Estimates from a network trained on simulations for real and hypothetical materials (not calculations).

1. BaSb3Al2 (Pmc2_1): ML-r2SCAN CIELAB lightness L* 69.2
2. Y2CuBiSb3 (P-3m1): ML-r2SCAN 13 component of the elastic stiffness tensor in Voigt notation 40 GPa